Rough figures, taken from calculations and perturbed at random.

Estimated p-type SBH for monolayer ZrSe2 on AuAl2(111) (remark: this method failed a lab check: a barrier's change between two contacts, against spectra) (approximate r2SCAN+rVV10 with HSE06 band edges): about 0.9 eV.
The approximate r2SCAN+rVV10 with HSE06 band edges data give the hole barrier from PtSe2 into Mo0.25W0.75Se2 for Mo0.25W0.75Se2 on PtSe2 (remark: this method failed a lab check: barrier for holes) as about -0.62 eV.
Question: For a vertical SnSe2/GeH heterostructure of monolayers (remark: unreliable, as it has next to no gap), what is the electron barrier from GeH into SnSe2 in approximate r2SCAN+rVV10 with HSE06 band edges? Answer: -1.87 eV.
Going by approximate r2SCAN+rVV10 with HSE06 band edges, the hole barrier from CaGeN2 into GaN for chalcopyrite CaGeN2(001)/hexagonal GaN(11-20) should be 0.0 eV.
The value we adopt for the approximate r²SCAN E(d = 4.4 Å) − E(nearest pair) for q = 0 (lowest found) of a magnesium–chlorine defect pair (Mg_{Ga}–Cl_{O}) in β-gallium oxide (C2/m, no. 12) is about 0.6 eV.
Estimated energy change on moving the impurity from bulk silicon to the interface for the Si0.5Ge0.5/Si(111) heterojunction with Cl incorporated interstitially at the interface (1.95×10¹⁴ per cm²) (remark: the alloy is an ordered stand-in) (approximate r²SCAN): -0.26 eV.
As for cubic SiC2N4(111)/rhombohedral AlF3(0001), the electron barrier from AlF3 into SiC2N4 with approximate r2SCAN+rVV10 with HSE06 band edges comes out at about 0.7 eV.
